Surrogate-model predictions

crystal; theory; remark; work of separation W_sep [J m⁻²]
SrSn(001) (Cmcm)/PtCoO2(0001) (R-3m); estimated r2SCAN+rVV10; -; 3.37
HfB2(10-11) (P6/mmm)/K2Pt(111) (Fm-3m); estimated r2SCAN+rVV10; this method failed a lab check: work of separation; 1.63
BaTiO3(100) (P4mm)/YCrO3(001) (Pnma); estimated r2SCAN+rVV10; -; 1.57
Nb3Te(110) (Pm-3n)/ScNiBi(110) (F-43m); estimated r2SCAN+rVV10; this method failed a lab check: work of separation; 3.02
YB6(111) (Pm-3m)/MoC(10-11) (P-6m2); estimated r2SCAN+rVV10; -; 3.04
RuB2(001) (Pmmn)/CaS(100) (Fm-3m); estimated r2SCAN+rVV10; this method failed a lab check: work of separation; 1.25
In(101) (I4/mmm)/Ta4N5(100) (I4/m); estimated r2SCAN+rVV10; -; 1.65
In(101)/TaN-terminated TaN(0001) (ε-TaN type); estimated r2SCAN+rVV10; this method has passed no lab check, and failed one on pairs that react; 1.25